Surrogate-model predictions

The lithium–lithium complex (Li_i–Li_i) in monoclinic HfO2 (P2_1/c) was studied in ML-estimated HSE06, where its association energy for (Li_i-Li_i)⁰ formed from Li_i⁻ + Li_i⁺ (positive if bound) equals 0.75 eV.